Mo-Cu-Al metallic glass (23 at.% Cu and 13 at.% Al, balance Mo) | ML-r2SCAN (remark: a learned potential made the glass; the modulus is about 15% above a fully relaxed glass's) | Young's modulus 155 GPa
hexagonal YLaCTe in No. 187 | ML-HSE06 | predicted band gap 0.05 eV